A (101)-oriented surface of tetragonal Al18In3La3Nd3Ti4 (P4/mmm, tetragonal) was studied in ML-r2SCAN meta-GGA, where its specific surface energy equals 1.28 J/m2. Within ML-r2SCAN meta-GGA, a (110)-oriented surface of tetragonal CrPtTi3 (I4mm, tetragonal) is found to have a specific surface energy of 2.03 J/m2. The (110) surface of Be2Cu2Bi14Ir15Pd15 (P1) was studied in ML-r2SCAN meta-GGA, where its specific surface energy equals 0.98 J/m2. Within ML-r2SCAN meta-GGA, a (112)-oriented surface of tetragonal LaLu3Np4S16 (P-4m2, tetragonal) is found to have a specific surface energy of 0.60 J/m2.